Predictions of a model fitted to DFT (not first-principles results)

compound & space group & case & method & ionization energy [eV] \\
\hline
BaCr2(V2O7)2(01-1) surface & P-1 & from the bulk band edges & ML-hybrid DFT (HSE06) & 8.04 \\
Rb3Ag3Sb2(01-12) surface & R-3m & from the bulk band edges & ML-hybrid DFT (HSE06) & 3.08 \\
Ba2GaNbO6(100) surface & P21/c & from the bulk band edges & ML-r2SCAN+U & 5.92 \\
CaHfTeO6 & P312 & (10-12) surface, from the bulk band edges & ML-hybrid DFT (HSE06) & 8.51 \\
Zn2TiO4(100) surface & I4/mmm & from the bulk band edges & ML-hybrid DFT (HSE06) & 6.76 \\
SnF4(101) surface & I41/amd & from the bulk band edges & ML-hybrid DFT (HSE06) & 12.01 \\
PbI2(001) surface & C2/m & from the bulk band edges & ML-hybrid DFT (HSE06) & 6.48 \\
Sc3Ti2Co3O13(110) surface & P42/mnm & from the bulk band edges & ML-r2SCAN+U & 6.56 \\